Interstitial H in In2(CN2)3 (R-3c) was studied in an ML model of the study of a defect (r2SCAN, against HSE06's band edges) (remark: further charges may be stable), where its defect's formation energy in mid-gap, under the growth that favours it equals 0.79 eV.

Within ML-HSE06+SOC, the junction between ZnS₁₋ₓTeₓ (x = 0.375) and InₓGa₁₋ₓAs (x = 0.3125), coherently strained to (001)-oriented GaAs (remark: this method failed a lab check) is found to have an electron barrier from the first layer into the second of -0.59 eV.

Within ML-r2SCAN+rVV10, a neutral Ba vacancy in monoclinic BaBiFePd₂ (P2₁/m, no. 11) (Ba-rich) is found to have a formation energy of 3.53 eV.

Within ML-DFT (r2SCAN), cubic Be₂₁Cd₂Mg₃Te₂₈ (P2₁3, no. 198) is found to have a bulk modulus of 48.3 GPa.

A neutral B vacancy in ZrPdB (C2) (B-rich) was studied in ML-DFT (r2SCAN), where its formation energy equals 1.70 eV.

Within ML-DFT (r2SCAN), tetragonal Au₂CuZn₈ (I422, no. 97) is found to have a plasma frequency of 7.12 eV.

Within ML-DFT (r2SCAN), a-Si-Ba-O-N (cation ratio Si:Ba = 85:15, N/(N+O) = 0.44) (remark: a learned potential made the glass) is found to have a static dielectric constant of 7.9.

Interstitial Li in monoclinic O₅SbV (P2₁/c, no. 14) was studied in ML-r2SCAN with HSE06 band edges (remark: further charges may be stable), where its transition level above valence band (+1/0) equals 2.95 eV.

Within ML-RPBE, the (103) surface of CaN2Sn2 (I4/mmm) is found to have an adsorption energy of H by RPBE of -0.43 eV.

Within ML-DFT (r2SCAN), rhombohedral CaMg₃Mn₃O₁₂Ru(112̄0) (R3̄, no. 148) is found to have a surface energy of 1.39 J/m².

Within ML-DFT (r2SCAN), rhombohedral Ag₂Y₂Zn₁₁Zr₂ (R3̄m, no. 166) is found to have a plasma frequency of 3.26 eV.

Sr0.5Pb0.5SnO3/SrZr0.75Sn0.25O3 on PrScO3(001) was studied in an ML model of a dielectric-dependent hybrid+SOC (remark: this method failed a lab check), where its electron barrier from the first layer into the second equals 1.97 eV.